NbGa6FeCo6 [P-1] by ML-r2SCAN meta-GGA → real relative permittivity (n² − k²) at 633 nm 3.2
Zr3Ni6Ga2 [P-1] by ML-r2SCAN meta-GGA → max. atomic moment 0.208 μ_B
Hf2ZrSb [Cmcm] by ML-r2SCAN meta-GGA → DOS(E_F) 0.68 per eV per atom
Rb3Ca2UTe6 [C2/m] by ML-r²SCAN+rVV10 → mass density 4.89 g cm⁻³
Sr6MgZrAs6 [P42/nmc] by ML-r²SCAN+rVV10 → ∂E_g/∂p -26 meV/GPa
R-3c InF3(0001) on Fd-3m Y2Ti2O7(110) by ML-r²SCAN+rVV10 with HSE06 band edges → conduction-band edge of the film above that of the substrate -0.90 eV
Ca2CuRh4In3 [P-4m2] by ML-r2SCAN meta-GGA → ε″ (interband, 0.75 eV) 51.0
Ge2H3CAsO3Cl2 [P-1] by ML-r²SCAN+rVV10 → universal anisotropy 2.13